Estimates, from a fitted model

Columns: ML-estimated volume modulus [GPa]; ML-estimated Debye temperature [K]; ML-estimated highest phonon frequency [cm⁻¹]; ML-estimated atomic volume [Å³]; ML-estimated point of fusion [K]
Mo2Lu 163 274 300 19.10 2183
VAlO4 120 645 1000 11.49 1476
Ni2InTb 98 273 230 17.55 1456
Ni2PC 197 421 770 10.24 1288
Fe2SrGd2O7 (I4/mmm, no. 139) 159 442 680 12.52 2028
Cr0.25Mn1.75N0.914 149 517 600 10.54 1621
In0.93B1.9Br0.1 122 444 1000 12.25 1494
Ni3Sb2O8 187 518 750 10.66 1874
ZnB2O4 195 768 1100 8.74 1615
Sn2Nb2N 133 296 520 17.17 1636
Ti10Ge6C 147 478 510 15.36 2123
Ni4LaGe12 110 329 270 16.83 1187
ZnBaGe2O6 81 373 880 14.11 1508
NiMn2 105 411 280 12.71 1427
Br2O5 17.1 222 890 15.94 378
CsAg3Ti2O6 90 286 750 14.87 1268